Formula & Space group & Method & Remark & Result \\
\hline
AlAs0.0625P0.1875Sb0.75/Hg0.5Cd0.5Se on InAs(001) & - & ML-HSE06 with spin–orbit coupling & this method failed a lab check & electron barrier from the first layer into the second layer -1.35 eV \\
orthorhombic CoY$_{6}$As$_{2}$ & Imm2, No. 44 & ML-DFT-r2SCAN & - & ΔE$_{f}$ -0.75 eV/atom \\